Estimated by a model fitted to DFT

P6/mmm MgB2 (0001)/R-3c Al2O3 (0001) junction by estimated r2SCAN+rVV10 (remark: this method failed a lab check: work of separation) → work of separation 1 J/m²
SrO-terminated SrTiO3 (001) (cubic perovskite type)–Mg (0001) interface by estimated r2SCAN+rVV10 (remark: this method failed a lab check: a work of adhesion's change between two substrates) → work of separation 0.7 J/m²
Pm-3m TbZn (111)/P63/mcm Zr5Al3C (0001) junction by estimated r2SCAN+rVV10 → work of separation 3.2 J/m²
P4/mmm TiAlN2 (001) [rock salt (100)]/Pm-3m AuZn (100) junction by estimated r2SCAN+rVV10 → work of separation 1.9 J/m²